ML-hybrid DFT (HSE06) gives Sr2Zn3CdHg3S9 (I-42m) an estimated bandgap energy of 2.04 eV.

ML-r2SCAN+rVV10 gives glassy GeH (atomic ratio Ge:H = 97:3, density 2.381 g/cm³) (remark: a learned potential made the glass) an E of 95 GPa.

ML-r2SCAN+rVV10 gives KCo4Bi12 (Im-3) a formation energy from the elements of 0.04 eV atom⁻¹.

ML-HSE06 + SOC gives In0.25Ga0.75As0.1875Sb0.8125/Zn0.625Mg0.375Te on GaSb(001) (remark: this method failed a lab check) a conduction band lineup (second layer measured from the first layer) of 0.97 eV.

ML-r2SCAN with HSE06's shift predicts that glassy aluminum silicon oxynitride (Al0.79Si0.21O0.705N0.6) (remark: a learned potential made the glass; this method failed a lab check) has an estimated Tauc bandgap Eg of 4.64 eV.

ML-r2SCAN+rVV10 gives PuTl3Br9Cl (P3m1) (remark: without LO-TO splitting) a highest optical phonon frequency at Γ of 236 1/cm.

ML-HSE06 + SOC gives In0.1875Al0.0625Ga0.75As/In0.125Ga0.875As on GaAs(001) (remark: this method failed a lab check) a valence band lineup (first layer measured from the second layer) of -0.01 eV.

ML-r2SCAN+rVV10 gives AgMgIn4Se8 (R3m) a plasma frequency of 1.60 eV.

ML-DFT (r2SCAN) gives a neutral vacant Rh site in Cs3RhO3 (Cmcm) (Rh-rich) a ΔEf of 1.71 eV.

ML-DFT (r2SCAN) predicts that Hf3Bi on amorphous Al2O3 with 2 O/nm² between them (remark: a learned potential made the glass; this method failed a lab check) has an effective metal work function of 3.69 eV.

ML-DFT (r2SCAN) predicts that LuSc3O6 (R-3m) has an ε∞ of 4.34.

ML-DFT (r2SCAN) predicts that Cd3SnTe5 (P1) has a static k value of 12.5.

ML-r2SCAN+rVV10 gives LaAlCuSeBr5 (P-1) an electron effective mass m* of 3.8 m0.

ML-r2SCAN+rVV10 predicts that Be4P2Se(103) surface (P42/nmc) has a surface formation energy of 0.79 J/m2.

ML-DFT (r2SCAN) predicts that Ta3V5N10 (Cmcm) has an estimated bandgap energy of 0.00 eV.

ML-r2SCAN and r2SCAN+rVV10 predicts that CaY2Se4 (Cmcm) has an ε∞ of 6.45.

ML-DFT (r2SCAN) predicts that Sr3Mg3V4O16(10-1) surface (P21) has an ionization energy of 6.58 eV.

ML-DFT (r2SCAN) predicts that Li3Mg3AlP4 (F-43m) has a shear modulus of elasticity of 41.4 GPa.

ML-hybrid DFT (HSE06) gives H13C22N22O13 (P-1) an estimated bandgap energy of 1.75 eV.

ML-DFT (r2SCAN) gives Y5Mg4Al4 (I4/m) a plasma frequency of 2.51 eV.

ML-r2SCAN+rVV10 with HSE06 band edges predicts that orthorhombic GeSe(100) with a rhombohedral BiAlO3(11-20) overlayer has a valence band lineup (film measured from the substrate) of -2.68 eV.

ML-r2SCAN+rVV10 gives amorphous Si73Mg27 oxynitride with 43% N (remark: a learned potential made the glass) a mass per unit volume of 2.81 g/cm³.

ML-DFT (r2SCAN) predicts that MnGa12 (Im-3) has a plasma frequency of 4.74 eV.

ML-DFT (r2SCAN) predicts that a dilute Bi solute in Fe (P63/mmc) has a heat of solution ΔH_sol from the pure element of 2.46 eV.

ML-DFT (r2SCAN) predicts that the TaNi2Ga/Si(001) metal-semiconductor junction, with Au segregated at the interface has a γ_int of 0.58 J/m2.

ML-DFT (r2SCAN) predicts that NaYAgBiO4 (R-3m) has an isotopically pure average lattice thermal conductivity at 300 K (r2SCAN, BTE) of 5.0 W/(m·K).

ML-r2SCAN with HSE06 band edges predicts that N on the H site in MnH15C22N4O14 (P-1) (remark: further charges may be stable) has a (0/+) charge transition level above the VBM of 0.50 eV.

ML-DFT (r2SCAN) predicts that Al4BN5 (P-4m2) has a shear modulus of elasticity of 150 GPa.

ML-r2SCAN with HSE06 band edges predicts that the Y2C/Si(110) metal-semiconductor junction, with Ca segregated at the interface (remark: this method failed a lab check) has an n-type SBH of 0.39 eV.

ML-DFT (r2SCAN) predicts that YLa2Co(0001) surface (R3m) has a surface formation energy of 0.59 J/m2.

ML-DFT (r2SCAN) predicts that La2Al3Zn3Cr3Mo3 (P-42m) has a bulk modulus K of 95 GPa.

ML-DFT (r2SCAN) gives the (11-21) surface of Pb7Br2F12 (P-6) an ionization energy of 6.70 eV.